Surrogate-model predictions

Q: What does surrogate r2SCAN+rVV10 give for Ti2N(111) on top of FeSn(10-10)?
A: The work of separation per unit area is 2.67 J/m².